Estimated by a model fitted to DFT

monoclinic HfO2 (space group P21/c), nearest-neighbour configuration of the Mo-on-Hf substitution and Zr occupying one Hf site by ML-HSE06 -> binding energy (positive if they attract) (Mo_Hf(0) + Zr_Hf(0) → Mo_Hf–Zr_Hf(0)) -0.01 eV